Neural-network predictions (not first-principles results)

With ML-hybrid DFT (HSE06), we obtain for antisite boron on the calcium sublattice (B_Ca) in CaB₂Se₄ [Fddd] (remark: further charges may be stable) a (-1/0) defect level above the top of the valence band of 1.17 eV.

Calculations on the calcium lead boride Ca₃Pb₇B₂ [R3̄m] with ML-r2SCAN, quasi-harmonic to first order yield a mean linear thermal expansion coefficient at 300 K from r2SCAN of 19.9 ppm/°C.

With ML-r2SCAN+U, we obtain for the copper scandium tantalum oxide Cu₂ScTaO₆ [R3] (remark: without LO-TO splitting) a top zone-centre optical mode of 792 cm^-1.

Calculations on the (0001) surface of Mn4BAs3 [P-3m1] with ML-DFT-PBEsol yield a vacuum work function of 4.85 eV.

With ML-r2SCAN+rVV10, we obtain for non-crystalline Si₆₂B₁₇H₂₁ (at.%, 2.115 g/cc) (remark: a learned potential made the glass) a ΔE_form of 0.24 eV atom⁻¹.

With ML-r2SCAN+rVV10, we obtain for Na₂ZnGeS₄ [I4̄] an average linear thermal expansion coefficient at 300 K of 13.1 ppm/°C.

Calculations on Ga in Ir at 550 K with ML-DFT (r2SCAN) yield a grain boundary segregation free energy of -0.43 eV.

Calculations on F-43m GaP(110) on Pa-3 PtP2(100) with ML-r2SCAN+rVV10 (remark: this method failed a lab check) yield a work of separation of 1.60 J/m².

With ML-hybrid DFT (HSE06), we obtain for the cobalt niobium oxide Co₁₅Nb₁₆O₄₈ [R3] an estimated bandgap of 0.79 eV.

Calculations on a (101)-oriented surface of zinc beryllium telluride Zn₂BeTe₃ [Cc] with ML-r2SCAN+rVV10 yield a surface formation energy of 0.48 J/m².

Calculations on a neutral missing tin atom (V_Sn) in Ti-Pd-Sn compound Ti₄Pd₃Sn [Pmm2] (Sn-rich chemical potentials) with ML-DFT (r2SCAN) yield an E_f of 2.69 eV.

With ML-DFT (r2SCAN), we obtain for Ho₃ScCuTeS₇ [P2₁/c] a static dielectric constant ε0 of 22.6.

With ML-HSE06 + spin-orbit coupling, we obtain for the junction between GaAs and GaAs₀.₆₂₅P₀.₃₁₂₅Sb₀.₀₆₂₅ (substrate: GaAs(110)) (remark: this method failed a lab check) a conduction-band offset (GaAs₀.₆₂₅P₀.₃₁₂₅Sb₀.₀₆₂₅ minus GaAs) of 0.09 eV.

With ML-r2SCAN with hybrid band edges, we obtain for a film of a-Tb₀.₇Dy₀.₃O₁.₅ on GaAs (remark: a learned potential made the glass; this method failed a lab check; 4f levels left out) a conduction-band offset (Tb₀.₇Dy₀.₃O₁.₅ minus GaAs) of 1.68 eV.

Calculations on the Hf-Pt-Al compound HfPtAl₂ [Cmcm] with ML-DFT (r2SCAN) (remark: without LO-TO splitting) yield a top zone-centre optical mode of 381 cm^-1.

With ML-PBE0, we obtain for ytterbium(III) selenide [R3̄c] an estimated bandgap of 1.93 eV.